Estimated by a model fitted to DFT

| Compound | Method | Remark | Work of separation [J/m²] |
|---|---|---|---|
| hexagonal TaSi2(0001)/tetragonal K2MgH4(001) | ML-r2SCAN+rVV10 | this method failed a lab check: work of separation | 1.03 |